Estimates for ideal, clean interfaces

ML-predicted r²SCAN+rVV10 run on Rh(001) deposited on ζ-Fe2N-type W2C(101) (remark: this method has passed no lab check, and failed one on pairs that react) finished: work of separation = 5.13 J/m²
ML-predicted r²SCAN+rVV10 run on orthorhombic YGe(001)/cubic Li2S(110) interface (remark: this method failed a lab check: work of separation) finished: work of separation = 0.95 J/m²
ML-predicted r²SCAN+rVV10 run on Zn(0001) deposited on Zr-terminated aluminium diboride-type ZrB2(0001) (remark: this method has passed no lab check, and failed one on pairs that react) finished: work of separation = 3.2 J/m²
ML-predicted r²SCAN+rVV10 run on hexagonal MoC(10-11)/monoclinic MgGeO3(110) interface (remark: this method failed a lab check: work of separation) finished: work of separation = 1.11 J/m²
ML-predicted r²SCAN+rVV10 run on rhombohedral HgIn(11-20)/tetragonal CoPt(101) interface finished: work of separation = 2.26 J/m²
ML-predicted r²SCAN+rVV10 run on cubic V3Ge(111)/trigonal AgScSe2(10-10) interface (remark: this method failed a lab check: work of separation) finished: work of separation = 2.46 J/m²
ML-predicted r²SCAN+rVV10 run on P63/m Nb3S4(10-10) on P213 RuSi(110) (remark: this method failed a lab check: work of separation) finished: work of separation = 1.97 J/m²
ML-predicted r²SCAN+rVV10 run on Cr(110) on CaMoO4(112) (scheelite structure) (remark: this method failed a lab check: a work of adhesion's change between two substrates) finished: work of separation = 1.43 J/m²
ML-predicted r²SCAN+rVV10 run on I4/mmm TiH2(112) on Pm-3m HfRu(100) finished: work of separation = 3.36 J/m²
ML-predicted r²SCAN+rVV10 run on monoclinic Ir4Si5(001)/cubic MgAg(111) interface finished: work of separation = 2.4 J/m²
ML-predicted r²SCAN+rVV10 run on Pt3Sn(111) deposited on MgB-terminated aluminium diboride-type MgB2(10−14) (remark: this method has passed no lab check, and failed one on pairs that react) finished: work of separation = 2.94 J/m²
ML-predicted r²SCAN+rVV10 run on fcc Cu(111)/half-Heusler DyNiSb(100) interface (remark: this method failed a lab check: work of separation) finished: work of separation = 2.33 J/m²
ML-predicted r²SCAN+rVV10 run on fcc Pd(111)/B2 ErMg(111) interface finished: work of separation = 4.39 J/m²
ML-predicted r²SCAN+rVV10 run on Cmcm ZrSi(010) on F-43m AlP(110) (remark: this method failed a lab check: work of separation) finished: work of separation = 1.34 J/m²
ML-predicted r²SCAN+rVV10 run on C15 MgCu2(111)/bcc Nb(110) interface finished: work of separation = 3.47 J/m²
ML-predicted r²SCAN+rVV10 run on cubic Ti2C(111)/cubic Cu3Au(111) interface finished: work of separation = 4.12 J/m²
ML-predicted r²SCAN+rVV10 run on cubic Co2MnGa(100)/tetragonal Ca4As2O(001) interface (remark: this method failed a lab check: work of separation) finished: work of separation = 1.61 J/m²
ML-predicted r²SCAN+rVV10 run on In(101) deposited on Ta-terminated TaN(0001) (ε-TaN type) (remark: this method has passed no lab check, and failed one on pairs that react) finished: work of separation = 3.48 J/m²
ML-predicted r²SCAN+rVV10 run on tetragonal Ba2CaWO6(101)/trigonal SnSe2(0001) interface finished: work of separation = 0.51 J/m²
ML-predicted r²SCAN+rVV10 run on I4/mcm Co2B(110) on P6/mmm YGa2(11-20) finished: work of separation = 4.03 J/m²
ML-predicted r²SCAN+rVV10 run on P63/m Nb3S4(11-20) on Fm-3m HfC(100) finished: work of separation = 1.24 J/m²
ML-predicted r²SCAN+rVV10 run on cubic Ir(110)/tetragonal ZnF2(110) interface (remark: this method failed a lab check: work of separation) finished: work of separation = 0.91 J/m²
ML-predicted r²SCAN+rVV10 run on Cmc21 SrBi2Ta2O9(100) on P4/nmm SrTiN2(001) finished: work of separation = 1.47 J/m²
ML-predicted r²SCAN+rVV10 run on cubic Ir(100)/cubic RbCaF3(110) interface (remark: this method failed a lab check: work of separation) finished: work of separation = 0.75 J/m²